Output of a DFT surrogate for possibly hypothetical materials (not first-principles results)

formula & theory & volumetric mass density [g/cc] \\
\hline
a-SiTaLaOxNy (Si:Ta:La = 44:29:27, O:N = 61:39) & an ML model of a learned potential & 5.64 \\
a-SiTaOxNy (Si:Ta = 87:13, O:N = 74:26) & an ML model of a learned potential & 3.23 \\